Neural-network predictions for known or invented materials (not calculations)

Bi(0001)/Zr-terminated SrZrO3(010) by ML-r2SCAN+rVV10 with HSE06 band edges → electron barrier 2.63 eV
zinc gallium selenide (ZnGa2Se4) (space group #82), Se-site N (NSe) by ML-HSE06 (remark: further charges may be stable) → transition level above valence band (0/-1) 0.78 eV
Ru(0001)/Ca-terminated CaZrO3(010) by ML-r2SCAN+rVV10 with HSE06 band edges → electron barrier 2.07 eV
Mg2SnB3 (space group Cmcm), (130) surface by ML-r²SCAN → work function 3.99 eV
ZnPtF6 (space group P-31c), at 300 K by ML-r²SCAN → isotopically pure lattice thermal conductivity 5.2 W/(m K)
Ce2N2O (space group #69) by ML-r²SCAN → shear modulus 62 GPa
ordered Cd0.875Zn0.125O (space group #216), interstitial Cd (Cd_i), growth conditions most conducive to defect formation by ML-r2SCAN+rVV10 with HSE06 band edges (remark: further charges may be stable) → formation energy with Fermi level in mid gap -0.76 eV
BaNi3TiO8 (space group C2/m) by ML-r2SCAN+U → bulk modulus 102 GPa
amorphous Zr40Si32Ba28 oxide by ML-r2SCAN+rVV10 (remark: a learned potential made the glass) → density 4.50 g/cm³
molybdenum trichloride (MoCl3) (space group #166), (11-20) surface by ML-r²SCAN → ionization potential 6.57 eV
Ta16Ag32Sb3Te49 glass by ML-r2SCAN+rVV10 (remark: a learned potential made the glass) → density 7.98 g/cm³
crystalline Ta3HfN4/a-Al2O3 interface by ML-r²SCAN (remark: a learned potential made the glass) → unrelaxed work of separation 1.04 J/m²
CsAmO4 (space group #14), (012) surface by an ML model of the study of adsorption in HSE06+D4 (starting from r2SCAN's structures) → adsorption energy of F by HSE06+D4 0.92 eV
amorphous Hf55Si36Mg9 oxide by ML-r2SCAN+rVV10 (remark: a learned potential made the glass) → formation energy -3.38 eV/atom
Hf3B2O (space group #12) by ML-PBEsol → formation energy -1.44 eV per atom
Mg2GaSbN4 (space group Pmn21), N vacancy by ML-r2SCAN with HSE06 band edges (remark: further charges may be stable) → transition level above valence band (+1/0) 2.47 eV
MgCu2 on H-terminated diamond(110) by ML-r2SCAN with HSE06 band edges (remark: this method failed a lab check) → electron barrier 4.67 eV
79.3SiO2–11.7Al2O3–8.9SnO2 glass (mol%) by ML-r2SCAN+rVV10 (remark: a learned potential made the glass) → density 2.65 g/cm³
Ag3Mo2O8 (space group #64) by ML-r²SCAN → formation energy -1.32 eV per atom
Sc3BSe6 (space group Cmc21), (110) surface, from the bulk band edges by ML-r²SCAN → ionization potential 5.79 eV
P6/mmm ThNi2(10-11) on P6/mmm NdGa2(0001) by ML-r2SCAN+rVV10 (remark: this method failed a lab check) → work of separation 2.87 J/m²
Ga3SnPd5 (space group #157), (0001) surface by ML-RPBE → adsorption energy of O by RPBE 1.20 eV
LiTi5O4 (space group P63/mmc) by ML-r2SCAN+rVV10 → estimated band gap 0.00 eV
zinc diphosphide (ZnP2) (space group #96), P-site Si (SiP) by ML-HSE06 (remark: further charges may be stable) → transition level above valence band (+1/0) 0.21 eV